# Output of a DFT surrogate for known or invented materials

* monoclinic ZrPt5Sb (space group P2/m): ML-r2SCAN meta-GGA bulk modulus 192 GPa